ML estimates for known or invented materials (not first-principles results)

## 1L MoSe₂/Ag (111) interface
ML-r2SCAN+rVV10 with HSE06 band edges results
remark: this method failed a lab check
Schottky barrier to the conduction band: 0.5 eV

## monolayer WSSe (S side down) on Ti2CCl2
ML-r2SCAN+rVV10 with HSE06 band edges results
remark: this method failed a lab check
Schottky barrier to the conduction band: 0.7 eV

## monolayer antimonene on PdBi2
ML-r2SCAN+rVV10 with HSE06 band edges results
remark: this method failed a lab check
Schottky barrier to the conduction band: 0.6 eV

## monolayer phosphorene on AuIn2(111)
ML-r2SCAN+rVV10 with HSE06 band edges results
remark: this method failed a lab check
Schottky barrier to the conduction band: 0.4 eV

## 1L BiOCl/TiSe₂ interface
ML-r2SCAN+rVV10 with HSE06 band edges results
remark: this method failed a lab check
Schottky barrier to the conduction band: 0.8 eV

## 1L TiS₃/Fe (110) interface
ML-r2SCAN+rVV10 with HSE06 band edges results
remark: this method failed a lab check
Schottky barrier to the conduction band: 0.1 eV

## monolayer ZrSe2 on ZrC(100)
ML-r2SCAN+rVV10 with HSE06 band edges results
remark: this method failed a lab check
Schottky barrier to the conduction band: 0.2 eV

## 1L WSi₂N₄/Ni (100) interface
ML-r2SCAN+rVV10 with HSE06 band edges results
remark: this method failed a lab check
Schottky barrier to the conduction band: 0.4 eV

## 1L WSSe (Se side down)/Ni (110) interface
ML-r2SCAN+rVV10 with HSE06 band edges results
remark: this method failed a lab check
Schottky barrier to the conduction band: 0.9 eV

## monolayer Bi2Se3 on Tl(10-10)
ML-r2SCAN+rVV10 with HSE06 band edges results
remark: this method failed a lab check
Schottky barrier to the conduction band: -0.9 eV

## 1L PdS₂/Ir (111) interface
ML-r2SCAN+rVV10 with HSE06 band edges results
remark: this method failed a lab check
Schottky barrier to the conduction band: 0.7 eV

## monolayer SnSe2 on Pt(100)
ML-r2SCAN+rVV10 with HSE06 band edges results
remark: this method failed a lab check
Schottky barrier to the conduction band: 0.2 eV

## 1L h-BN/NiAl (110) interface
ML-r2SCAN+rVV10 with HSE06 band edges results
remark: this method failed a lab check
Schottky barrier to the conduction band: 3.4 eV

## monolayer arsenene on Ag(110)
ML-r2SCAN+rVV10 with HSE06 band edges results
remark: this method failed a lab check
Schottky barrier to the conduction band: 0.5 eV

## 1L WSSe (Se side down)/Rh (111) interface
ML-r2SCAN+rVV10 with HSE06 band edges results
remark: this method failed a lab check
Schottky barrier to the conduction band: 1.1 eV

## 1L MoS₂/AuAl₂ (111) interface
ML-r2SCAN+rVV10 with HSE06 band edges results
remark: this method failed a lab check
Schottky barrier to the conduction band: 0.5 eV